Formula  Space group  Method  Interband contribution to ε2 at 5 eV
GdCd3  Cmcm, orthorhombic  ML-r²SCAN  5.55
Rh5TbB2  Immm, orthorhombic  ML-r²SCAN  7.70